Estimated by a model fitted to DFT

rhombohedral Y2C(10-14) on top of orthorhombic BaNb2O6(010) by ML-estimated r2SCAN+rVV10 (remark: this method failed a lab check: work of separation) -> work of separation 1.6 J/m2
body-centered tetragonal Pa(110) on top of orthorhombic NiSi(001) by ML-estimated r2SCAN+rVV10 -> work of separation 4.3 J/m2
hexagonal Be(10-11) on top of orthorhombic CaAg(001) by ML-estimated r2SCAN+rVV10 -> work of separation 2 J/m2
body-centered cubic V(100) on top of cubic AlAs(100) by ML-estimated r2SCAN+rVV10 (remark: this method failed a lab check: work of separation) -> work of separation 3 J/m2
tetragonal TaP(001) on top of orthorhombic Ta3I7(001) by ML-estimated r2SCAN+rVV10 (remark: this method failed a lab check: work of separation) -> work of separation 1.1 J/m2
tetragonal CuAu(101) on top of tetragonal Mo5Ge3(110) by ML-estimated r2SCAN+rVV10 -> work of separation 3.1 J/m2
P-3m1 Ag2F(10-10) on P63/mmc Ti2GaN(0001) by ML-estimated r2SCAN+rVV10 -> work of separation 4.2 J/m2
C49 ZrSi2(010) on top of tetragonal ZnGa2S4(100) by ML-estimated r2SCAN+rVV10 (remark: this method failed a lab check: work of separation) -> work of separation 1.8 J/m2